Machine-learning estimates, not calculations

Calculations on Ta on Zr's site next to interstitial K in monoclinic ZrO2 (P21/c) with ML-estimated HSE06 (remark: shallow levels aren't counted) yield a transition level ε(+2/+1) measured down from the CBM of 0.86 eV.